formula	symmetry	system	functional	ionization potential [eV]
orthorhombic Te3Y2	Immm, No. 71	(011) surface, from the bulk band edges	ML-DFT-HSE06	5.7
rhombohedral Gd16O21	R3, No. 146	(11-20) surface, from the bulk band edges	ML-DFT-r2SCAN	2.6
CsLiGd2Cu12O16	P21/m	(102) surface, from the bulk band edges	ML-r2SCAN+U+rVV10	4.9
tetragonal CaClS2Sc	P4/nmm, No. 129	(001) surface, from the bulk band edges	ML-DFT-r2SCAN	5.9